Machine-learning estimates, not calculations

Be on Al's site next to I on N's site in wurtzite AlN (P63mc) was studied in ML-HSE06, where its binding energy (positive if they attract) (Be_Al(0) + I_N(+2) → Be_Al–I_N(+2)) equals 1.48 eV.
Within estimated HSE06, B on Si's site next to Y on Si's site in 3C-SiC (F-43m) is found to have a binding energy (positive if they attract) (B_Si(-1) + Y_Si(0) → B_Si–Y_Si(-1)) of 0.87 eV.
Within ML-HSE06, Zr on the Hf site paired with Ca on the Hf site in HfO2 (Pca21) is found to have a binding energy (positive if they attract) (Fermi level at mid-gap) of 0.04 eV.